Machine-learning estimates, not calculations

formula; functional; remark; work of separation [J m⁻²]
Cr3C(010)/YIr2(110) stack; estimated r2SCAN+rVV10; -; 5.4
Cu(001) on a ScPO4(100) substrate; estimated r2SCAN+rVV10; this method failed a lab check: a work of adhesion's change between two substrates; 0.7
Co(0001) on a LiYF4(101) substrate; estimated r2SCAN+rVV10; this method failed a lab check: a work of adhesion's change between two substrates; 0.5
ScGe2(010)/hexagonal GaN(11-20) stack; estimated r2SCAN+rVV10; this method failed a lab check: work of separation; 3.1
Cu3Ge(100)/Nb2C(100) stack; estimated r2SCAN+rVV10; -; 3.4
P4/nmm SnO(001) on Cmce Bi2TeO6(010); estimated r2SCAN+rVV10; -; 1.4
CaMg2Bi2(0001)/Bi2In4S9(100) stack; estimated r2SCAN+rVV10; -; 0.5
Pt(111)/CuAl2(101) stack; estimated r2SCAN+rVV10; -; 4.3
Pm-3m ZrRh3(111) on F-43m InSb(111)A; estimated r2SCAN+rVV10; this method failed a lab check: work of separation; 2.6
Pd(111) on a Ta2Si(101) substrate; estimated r2SCAN+rVV10; this method has passed no lab check, and failed one on pairs that react; 4.7
LiI(110)/ScTaO4(110) stack; estimated r2SCAN+rVV10; -; 0.5
4H SiC(10-10) on R-3 CaSnF6(01-12); estimated r2SCAN+rVV10; -; 2.7